Compound; Space group; Functional; Remark; Estimated band gap [eV]
LaHf2Co2As4Pd8Au4; Pm; ML-HSE06; -; 0.00
C10H10BCl3AgF4N2S2; P-1; ML-HSE06; -; 1.90
C28H32CdO9; C2; ML-HSE06; -; 4.59
Dy2NiPtO6; P21/c; ML-HSE06; 4f levels left out; 3.56
RbBaNi6Sb5P8O40; P-1; ML-HSE06; -; 4.40
TlBeSbCl6; P3; ML-HSE06; -; 4.65
Cs2NbOBr5; I4mm; ML-HSE06; -; 2.76
Cs4AuSe2Cl15; Pmm2; ML-HSE06; -; 2.52
HgAu2F8; Pnnm; ML-HSE06; -; 3.75
Fe3Co2As5; Pccm; ML-HSE06; -; 0.00
CaAl4S7; Pmn21; ML-HSE06; -; 4.46
Cs45Ti3O28; R3; ML-HSE06; -; 0.04
Ca2La5Sn2Bi4; Pmc21; ML-HSE06; -; 0.00
Cu3Ni3Pt2S8; P1; ML-HSE06; -; 0.09
Li8Ca7HgBr3Cl21; P-1; ML-HSE06; -; 4.01
MgCuAgSb2Au; P2/m; ML-HSE06; -; 0.00
Ba6W9O2Fe22; R-3; ML-HSE06; -; 0.00
lanthanum oxide; Fdd2; ML-DD-RSH-CAM with spin-orbit coupling; -; 6.02
Cs2LiAgTe2; Ibam; ML-HSE06; -; 2.43
Mg3Ga2Ag2; C2/m; ML-HSE06; -; 0.00
In2TlMnCl8; P-1; ML-HSE06; -; 1.46
Gd5Co2S12; P1; ML-HSE06; -; 0.39
Ba4Sb2O; I4/mmm; ML-HSE06; -; 1.16
Ra3Sr3DyEr2Sb3O18; Cmcm; ML-HSE06; 4f levels left out; 4.92